Please note that all values here are machine-learned estimates of the indicated method's results, not actual calculations or measurements. Some random noise has been added.

Q: What is the ML-predicted HSE06 binding energy (cost of moving the two defects far apart, all species neutral) for an extra Ru atom between lattice sites as a nearest neighbour of an extra Pt atom between lattice sites in cuprite Cu2O? A: 2.3 eV.
For the 1NN complex of Mg on the Ge sublattice with Li at a site normally held by Ge in germanium, the ML-predicted HSE06 complex binding energy (sum of the two neutral formation energies minus that of the neutral pair) is 1.75 eV.
If you need the relaxed separation work (lower of the values for leaving the impurity on the film or on the substrate) for Mo(110) deposited over S at an areal density of 4.9 nm^-2 on Mo-ended Mo2B(001) (CuAl2 structure) (remark: this method has passed no lab check, and failed one on pairs that react), ML-predicted r2SCAN+rVV10 gives 3.2 J/m2.
In the ML-predicted r2SCAN description of a single S atom replacing Ge in the interfacial region of NbGe2/Ge(110) (remark: an idealized interface), the interfacial segregation energy is -3.1 eV.
For the pair stabilization energy (energy saved by combining two neutral defects into a neutral complex) for the nearest-neighbour configuration of the Co-on-Hf substitution and an interstitial F atom in HfSiO4, the ML-predicted HSE06 value is about 1.1 eV.
Within ML-predicted HSE06, the binding energy (cost of moving the two defects far apart, all species neutral) for a complex of an extra Al atom on the monolayer and one Bi atom in place of a host Se atom at nearest-neighbour separation in monolayer WSe2 comes to 1.5 eV.
If you need the binding energy for a defect pair in Si2N2O (Cmc21) with an interstitial Nb atom next to substitutional Na on the Si site (remark: all defects neutral), ML-predicted HSE06 gives about 8.7 eV.
As for the first-neighbour pair formed by the Na-on-B substitution and the C-on-N substitution in BN (P63/mmc), the complex binding energy (sum of the two neutral formation energies minus that of the neutral pair) with ML-predicted HSE06 comes out at about 1.1 eV.
For the pair dissociation energy (energy needed to split the neutral pair into isolated neutral defects) of Te on the Se sublattice adjacent to S at an interstitial site in ZnSe, ML-predicted HSE06 yields about 0.0 eV.
